Compound, Symmetry, Functional, Remark, Result
Ti4Si, Fmmm, ML-r²SCAN, -, average linear thermal expansivity at T = 300 K 8.5 ppm/K
ScNbSbAs, F-43m, ML-r²SCAN, -, plasma energy 1.80 eV
amorphous Sn0.37Ta0.35Zn0.16W0.12O2.13, -, ML-r2SCAN with HSE06's shift, a learned potential made the glass; this method failed a lab check, estimated E_Tauc 4.03 eV
amorphous La0.64Pt0.07Si0.06P0.23, -, ML-r²SCAN, a learned potential made the glass, formation energy per atom (E_form) -0.91 eV per atom
interface of Na0.5K0.5TaO3 with SrSn0.5Hf0.5O3 (substrate: Ba0.5Pb0.5HfO3(001)), -, an ML model of a dielectric-dependent hybrid + spin-orbit coupling, this method failed a lab check, ΔE_c (SrHf0.5Sn0.5O3 relative to K0.5Na0.5TaO3) 2.41 eV
NbN(100) contact to 1L α-In2Se3 (tetrahedral In down), -, ML-r2SCAN+rVV10, -, unrelaxed work of adhesion 1.47 J/m^2
Zn11Ga4FeNi4Ag6, P4/mmm, ML-r²SCAN, -, plasma energy 5.14 eV
olivine-type BeAl2O4(100) with a Ni(001) overlayer, -, ML-r2SCAN+rVV10, this method failed a lab check, reversible work per unit area to separate the interface into two free surfaces 2.02 J/m^2